Estimates, from a fitted model

For each compound: ML-estimated hardness [GPa]; ML-estimated formation enthalpy [eV/atom]
Pt$_{0.98}$Rh$_{0.02}$Bi$_{2}$: 4.23 -0.27
Li$_{3}$InN$_{2}$: 6.1 -0.49
Ti$_{0.55}$V$_{0.45}$C: 33.3 -0.78
I4/mmm Ce0.9Y0.1Ir2Si2: 9.5 -1.06
CoRbO$_{2}$: 3.95 -1.47
Ir$_{3}$P$_{2}$: 13.6 -0.51
Nb$_{2}$S$_{5}$: 3.67 -0.98
Si$_{3}$Rh$_{7}$: 8.2 -0.68
B$_{2}$Ir: 19.5 -0.17
Si$_{2}$As$_{2}$O: 5.7 -0.84
Eu$_{2}$S$_{3}$: 2.93 -2.18
TbPrEuGdDyNi$_{5}$: 2.59 -0.32
Nd$_{2}$CdGe$_{2}$: 4.07 -0.79
Zr$_{0.83}$Y$_{0.17}$O$_{1.926}$: 15.2 -3.79
Zr$_{4}$TaC$_{5}$: 27.2 -1.02
Nb4.77O3.92Cu0.08: 11.6 -2.00
Cs$_{0.01}$Rb$_{0.99}$: 0.109 -0.01
Ni$_{3}$SnC$_{2}$: 5.5 0.05
CuRhPdPt: 1.72 -0.04
NbC$_{0.465}$Ge$_{0.465}$: 4.41 -0.60
AgLiHgGeTe$_{4}$: 1.27 -0.30
HfAuN: 8.5 -1.10
SrErNiS$_{3}$: 3.28 -1.86
C2Li4O8Si: 3.27 -2.29